Surrogate-model predictions

* film of cadmium (0001) on rock salt-structured hafnium nitride (110): surrogate r2SCAN+rVV10 (remark: this method has passed no lab check, and failed one on pairs that react) W_sep 2.1 J m-2
* Fm-3m LuN(100) on R-3c NdAlO3(01-12): surrogate r2SCAN+rVV10 W_sep 1.1 J m-2
* CoPt (001)/Nb4O5 (101): surrogate r2SCAN+rVV10 W_sep 2.7 J m-2
* LiPd (10-10)/titanium disilicide (001) [Cmcm]: surrogate r2SCAN+rVV10 W_sep 3.2 J m-2
* Ti8C5 (0001)/sodium (110): surrogate r2SCAN+rVV10 W_sep 1.3 J m-2
* Ir2Si (100)/niobium arsenide (001): surrogate r2SCAN+rVV10 W_sep 5.3 J m-2
* LaRu2 (110)/manganese titanate (01-12): surrogate r2SCAN+rVV10 (remark: this method failed a lab check: work of separation) W_sep 2.1 J m-2
* magnesium germanium phosphide (100)/cubic zinc sulfide (110): surrogate r2SCAN+rVV10 W_sep 0.7 J m-2
* ruthenium dioxide (101)/scandium diboride (11-20): surrogate r2SCAN+rVV10 W_sep 4.3 J m-2
* sodium hydride (100)/RuAl2 (001): surrogate r2SCAN+rVV10 W_sep 1 J m-2
* Ni3Ge (100)/tin selenide (111) [Cmcm]: surrogate r2SCAN+rVV10 (remark: this method failed a lab check: work of separation) W_sep 2.8 J m-2
* Pd2Ge (11-21)/gold (111): surrogate r2SCAN+rVV10 W_sep 2.4 J m-2
* I4/mcm Hf2Ge(112) on P6/mmm FeSn(10-10): surrogate r2SCAN+rVV10 W_sep 3 J m-2
* titanium diboride (10-12)/Ba3P4 (110): surrogate r2SCAN+rVV10 (remark: this method failed a lab check: work of separation) W_sep 2.3 J m-2
* P63/mmc Hf(0001) on Fm-3m PbSe(100): surrogate r2SCAN+rVV10 (remark: this method failed a lab check: work of separation) W_sep 2.7 J m-2
* calcium (111)/BaCu2S2 (100): surrogate r2SCAN+rVV10 (remark: this method failed a lab check: work of separation) W_sep 2 J m-2
* LaNi2 (111)/bismuth (01-15): surrogate r2SCAN+rVV10 W_sep 1.7 J m-2
* P6/mmm BaAg5(10-10) on P2/c ZnWO4(110): surrogate r2SCAN+rVV10 (remark: this method failed a lab check: work of separation) W_sep 1.7 J m-2
* P63mc PbI2(0001) [4H polytype] on P-3m1 Sm2O2Se(01-11): surrogate r2SCAN+rVV10 W_sep 0.2 J m-2
* copper germanium telluride (010)/rhenium (0001): surrogate r2SCAN+rVV10 W_sep 2.2 J m-2
* Nb3S4 (11-20)/monoclinic molybdenum dioxide (100): surrogate r2SCAN+rVV10 W_sep 0.6 J m-2
* indium phosphide (110)/hafnium triselenide (10-1): surrogate r2SCAN+rVV10 W_sep 0.5 J m-2
* CoPt (100)/scandium dodecaboride (110): surrogate r2SCAN+rVV10 W_sep 4.8 J m-2
* hafnium digermanide (021)/aluminum antimonide (110): surrogate r2SCAN+rVV10 (remark: this method failed a lab check: work of separation) W_sep 1 J m-2